Rough figures, taken from calculations and perturbed at random.

Within the approximate r2SCAN meta-GGA approximation, the 3D migration energy barrier Em for migration of the Cu_Ca–V_Ca pair in fluorite-type CaF2 (Fm-3m, q=-2, unpaired electrons: 1) takes the value 2.09 eV.
As for migration of the B_Si–V_Si pair in diamond-cubic Si (Fd-3m, q=0, unpaired electrons: 1), the 3D migration energy barrier Em with approximate HSE06 hybrid DFT comes out at 2.42 eV.
For migration of the W interstitial in zinc-blende SeZn (F-43m, q=+1, unpaired electrons: 1) (remark: The search reached its limit of time before it had tried every likely hop, so a lower path is likelier than usual; If the spin changes on the way, to 3 unpaired electrons, the barrier in r2SCAN could be as low as 0.72 eV), the 3D migration energy barrier Em expected from approximate r2SCAN meta-GGA is about 1.1 eV.
The approximate r2SCAN meta-GGA number for the 3D migration energy barrier Em of migration of the Ge interstitial in diamond-cubic Si (Fd-3m, q=+2) (remark: In r2SCAN, at the highest saddle, a mostly empty level lies below the host's valence edge, so the defect may not quite hold this charge there) is about 2.0 eV.
Modelling migration of the Ga interstitial in bixbyite O3Sc2 (Ia-3, q=+1) with approximate r2SCAN meta-GGA, one finds that the 3D migration energy barrier Em is 1.10 eV.
